Rough figures, taken from calculations and perturbed at random

{"formula": "monoclinic HfO2", "sg": "P21/c", "case": "Zr on Hf's site next to interstitial O", "xc": "approximate HSE06", "charge-state transition level (0/−2) referenced to the VBM [eV]": 2.98}